Output of a DFT surrogate for materials that may not exist

According to ML-r²SCAN, Ti3Ir20B6 (Fm-3m, #225) has a ρ(300 K) of 49 uOhm cm.

According to ML-r²SCAN, Ra3Sc4O9 (I-4c2, #120) has an average linear thermal expansivity at T = 300 K of 8 10⁻⁶/K.

At the ML-RPBE level, the (010) surface of Sr6BiGeO2 (Pmc21) shows a CO adsorption energy using the revised PBE functional of Hammer, Hansen and Nørskov of -0.9 eV.

At the ML-r²SCAN level, Ce2ZnIn2 (C2/m, #12) shows a G of 30 GPa.

According to ML-RPBE, the (331) face of TmPt7 (Fm-3m, #225) has a CO adsorption energy using the revised PBE functional of Hammer, Hansen and Nørskov of -1.7 eV.

According to ML-r2SCAN+rVV10 with HSE06 band edges, the tetragonal AgAlS2 (101)/orthorhombic Bi2TeO6 (111) heterojunction has a band offset VBM(AgAlS2) − VBM(Bi2TeO6) of 1.7 eV.

According to ML-r²SCAN, the neutral Y vacancy (V_{Y}) in Y3Al7 (Im-3m, #229) (yttrium chemical potential at its upper limit) has an E_form of 2.6 eV.

According to ML-r²SCAN, Bi7AlV24O72 (C2, #5) (remark: without LO-TO splitting) has an ω_max(Γ) of 1060 cm-1.

According to ML-r2SCAN+rVV10 with HSE06 band edges, V (110)/LaOBr (001) (matlockite type) has a φ_Bn of 1.2 eV.

At the ML-PBEsol level, the (10-1) face of Ni3SnN (P2/m, #10) shows a surface formation energy of 1.1 J m-2.

At the ML-r2SCAN+rVV10 with HSE06 band edges level, cubic MgAg (100) on a hexagonal BaAl2O4 (0001) substrate (remark: this method failed a lab check) shows a φ_Bn of 0.6 eV.

At the ML model of a dielectric-dependent hybrid with spin–orbit coupling level, the interface of SrZrO3 with CaxPb1−xSnO3 (x = 0.5), coherently strained to (001)-oriented KTaO3 (remark: this method failed a lab check) shows a band offset CBM(Ca0.5Pb0.5SnO3) − CBM(SrZrO3) of -1.3 eV.